Estimates, from a fitted model

For each compound: ML-estimated volume per atom [Å^3]; ML-estimated melting point [K]; ML-estimated Young's modulus [gigapascals]; ML-estimated Debye temperature Θ_D [kelvin]
Bi1 C1 F1 O3, 12.62, 970, 78, 300
Cr1 Eu1 O5 P1, 12.25, 1600, 130, 440
tetragonal Cu2 Sb3 (#116), 21.6, 730, 80, 240
orthorhombic Ba1 In2 Yb2 (#62), 34.3, 1200, 45, 160
Bi1 Br1 Hg1 S2, 25.5, 850, 40, 150
Ba3 H7 Li1, 15.73, 1000, 54, 300
Li1 Mg2 Sn1, 21.0, 940, 57, 310
Cu2 Fe2 O6 Sr1, 11.90, 1500, 130, 390
Ag1 Br2 C7 F9 N1, 15.33, 400, 10, 160
Au2S3, 21.8, 760, 37, 160
NaH₄CO₄F₄, 10.51, 340, 23, 290
BH₄SeC₆O₂Cl₃, 14.56, 470, 16, 230
Ag1 Ge1 Nd3 Se7, 24.7, 1400, 74, 230
KTmMo2O8, 14.85, 1400, 62, 300
Ni2GeRh, 12.11, 1400, 140, 310
K₂GeO₃ (potassium metagermanate), 17.18, 1300, 54, 330